Compound, Space group, Method, Electron effective mass [m_e]
Tl3VTe3S, R3m, ML-r2SCAN, 2.1
As7H6N4, No. 14, ML-r²SCAN+rVV10, 1.4
RbC4O4N3H2, No. 14, ML-r²SCAN+rVV10, 6
Ru2InGa4Al, P-1, ML-r2SCAN, 0.8
bismuth cadmium palladium oxide (Bi2CdPdO6), No. 14, ML-r2SCAN, 1.2
Zn2MnO4, Imma, ML-r2SCAN, 1.1
KSi2H5C2N10, Cm, ML-r²SCAN+rVV10, 2.1
AgGaCr2O8·2H2O, No. 2, ML-r2SCAN, 5
BaLi2SiSe2S2, No. 5, ML-r²SCAN+rVV10, 0.5
cesium rhodium bromide (Cs3RhBr6), No. 225, ML-r2SCAN, 1.0
Rb2MgH3F, No. 71, ML-r2SCAN, 0.6
RbCa(HSeO4)(SeO4)·2H2O, No. 1, ML-r2SCAN, 0.6
Sr7Pt4O15, Pc, ML-r2SCAN, 5
copper yttrium tin sulfide (CuYSnS3), No. 11, ML-r2SCAN, 0.7
C13H18BrNO, P21, ML-r²SCAN+rVV10, 6
gadolinium neodymium chromium oxide (Gd2NdCrO6), No. 1, ML-r²SCAN+rVV10, 4
Na4Gd3AlHg2S10, No. 2, ML-r²SCAN+rVV10, 0.6
manganese chromium niobium oxide (MnCrNbO6), No. 102, ML-r²SCAN+U, 1.5
Cs(H2SeO3)(HSeO3), No. 1, ML-r2SCAN, 2.5
Er3BeCrS7, P63, ML-r²SCAN+rVV10, 3
MnIn2BrO8, No. 18, ML-r2SCAN, 2.3
C15H16O2S2, No. 2, ML-r²SCAN+rVV10, 6
Cd8BiAs7P8, No. 2, ML-r²SCAN+rVV10, 0.3
Mg12V11SiO27, No. 8, ML-r²SCAN+U, 7